{"formula": "orthorhombic RbYZnSe3", "sg": "Cmcm, #63", "xc": "ML-r2SCAN+rVV10", "estimated bandgap energy [eV]": 2.59}
{"formula": "YxBi1−xScO3 (x = 0.5)/LaScO3, strained to BiScO3 (001)", "xc": "an ML model of a dielectric-dependent hybrid with spin–orbit coupling", "remark": "this method failed a lab check", "valence band offset of Y0.5Bi0.5ScO3 with respect to LaScO3 [eV]": 0.87}
{"formula": "rhombohedral Hf3MoPb21O51", "sg": "R3m, #160", "case": "at 300 kelvin", "xc": "ML-DFT-r2SCAN", "isotope-pure lattice thermal conductivity (LTC) [W/(m·K)]": 4.2}
{"formula": "monoclinic FeCr2SeO3", "sg": "Cm, #8", "xc": "ML-DFT-HSE06", "high-frequency relative permittivity": 6.42}
{"formula": "BaxCa1−xHfO3 (x = 0.5)/KNbO3, strained to BaSn0.5Ge0.5O3 (001)", "xc": "an ML model of a dielectric-dependent hybrid with spin–orbit coupling", "remark": "this method failed a lab check", "conduction band offset of KNbO3 with respect to Ba0.5Ca0.5HfO3 [eV]": -2.68}
{"formula": "amorphous Zn16As5Te79", "xc": "ML-r2SCAN+rVV10", "remark": "a learned potential made the glass", "formation energy per atom (E_form) [eV per atom]": -0.02}
{"formula": "rhombohedral CaEuAsCl", "sg": "R3m, #160", "xc": "ML-DFT-HSE06", "estimated bandgap energy [eV]": 1.11}
{"formula": "monoclinic H16C13NOF", "sg": "P21, #4", "xc": "ML-r2SCAN+rVV10", "heat of formation [eV per atom]": -0.18}
{"formula": "Li2Ca2(SO4)3", "sg": "P213", "case": "(110) surface", "xc": "ML-DFT-r2SCAN", "surface energy per unit area [J/m2]": 0.53}
{"formula": "orthorhombic Ti4Nb3Rh", "sg": "Pmmm, #47", "xc": "ML-DFT-r2SCAN", "heat of formation [eV per atom]": -0.16}
{"formula": "amorphous Si61Mg21B11Al7 oxynitride with 20% N", "xc": "ML-r2SCAN+rVV10", "remark": "a learned potential made the glass", "formation energy per atom (E_form) [eV per atom]": -2.52}
{"formula": "In0.5Al0.5As0.6875P0.3125/In0.875Ga0.125As0.8125P0.1875, strained to GaAs0.357Sb0.643 (001)", "xc": "ML-HSE06 with spin–orbit coupling", "remark": "this method failed a lab check", "conduction band offset of In0.875Ga0.125As0.8125P0.1875 with respect to In0.5Al0.5As0.6875P0.3125 [eV]": -0.71}
{"formula": "Sr6Ca5Mg", "sg": "Immm", "case": "neutral Mg vacancy, Mg-rich", "xc": "ML-DFT-r2SCAN", "E_f [eV]": 0.53}
{"formula": "rhombohedral KTbS2", "sg": "R-3m, #166", "xc": "ML-r2SCAN and r2SCAN+rVV10", "high-frequency relative permittivity": 4.57}
{"formula": "melt-quenched amorphous Al0.39N0.21H0.4 (2.154 g/cm3)", "xc": "ML-r2SCAN+rVV10", "remark": "a learned potential made the glass", "elastic modulus [GPa]": 154}
{"formula": "MnTe (0001) [P63/mmc]/PbS (100) [Fm-3m] heterointerface", "xc": "ML-r2SCAN+rVV10 with HSE06 band edges", "valence band offset of MnTe with respect to PbS [eV]": -0.90}
{"formula": "melt-quenched amorphous Ni0.28B0.72", "xc": "ML-DFT-r2SCAN", "remark": "a learned potential made the glass; the modulus is about 15% above a fully relaxed glass's", "elastic modulus [GPa]": 205}
{"formula": "monolayer Bi2Se3 on TaSe2", "xc": "ML-r2SCAN+rVV10 with HSE06 band edges", "remark": "this method failed a lab check", "n-type barrier height [eV]": 0.09}
{"formula": "tetragonal Mn2ZnGa6", "sg": "I4/mmm, #139", "xc": "ML-r2SCAN, from the Fermi surface", "average Drude plasma frequency [eV]": 4.73}
{"formula": "monoclinic LiYIn2Cl6", "sg": "P2, #3", "xc": "ML-r2SCAN+rVV10", "effective mass of electrons [m0]": 1.31}
{"formula": "monoclinic Hf5W3O19", "sg": "C2, #5", "xc": "ML-DFT-r2SCAN", "estimated bandgap energy [eV]": 2.84}
{"formula": "tetragonal Y7Cu5Ni2", "sg": "P4/nmm, #129", "xc": "ML-DFT-r2SCAN", "heat of formation [eV per atom]": -0.22}
{"formula": "orthorhombic Ba2GeSe4", "sg": "Ama2, #40", "xc": "ML-r2SCAN and r2SCAN+rVV10", "high-frequency relative permittivity": 5.38}
{"formula": "trigonal Bi4As2Se3", "sg": "P-3m1, #164", "case": "H(i) defect", "xc": "an ML model of the study of a defect (r2SCAN+rVV10, against HSE06's band edges)", "remark": "further charges may be stable", "ΔEf of the defect at midgap under optimal growth conditions for its formation [eV]": 0.91}
{"formula": "cubic ordered Ba3SrIn0.5Ga0.5(331) surface", "sg": "F-43m, #216", "xc": "ML-RPBE", "N adsorption energy (RPBE) [eV]": -0.93}
{"formula": "EuOs2Ge2", "sg": "I4/mmm", "xc": "ML-DFT-PBEsol", "ρ(300 K) [uOhm cm]": 25.8}
{"formula": "orthorhombic ordered AgSn0.5Ge0.5S2", "sg": "Imm2, #44", "xc": "ML-r2SCAN, without spin-orbit coupling, over all directions", "effective mass of electrons [m0]": 0.56}
{"formula": "trigonal Nd2Ni8Sb23", "sg": "P3m1, #156", "xc": "ML-DFT-r2SCAN", "B0 [GPa]": 79}
{"formula": "Y2Zr2O7/1L-MoS2 interface", "xc": "ML-r2SCAN with hybrid band edges", "remark": "a learned potential made the glass; this method failed a lab check", "conduction band offset of Y2Zr2O7 with respect to MoS2 [eV]": 2.91}
{"formula": "orthorhombic LuNi2O5(100) surface", "sg": "Pbam, #55", "case": "from the bulk band edges", "xc": "ML-r2SCAN+U", "E_vac − E_VBM [eV]": 6.36}
{"formula": "melt-quenched amorphous Ge0.3As0.36Sb0.34", "xc": "ML-r2SCAN+rVV10", "remark": "a learned potential made the glass", "elastic modulus [GPa]": 40.5}
{"formula": "monoclinic RbSi6C6H12I", "sg": "P21/m, #11", "xc": "ML-DD-RSH-CAM with spin-orbit coupling", "estimated bandgap energy [eV]": 5.37}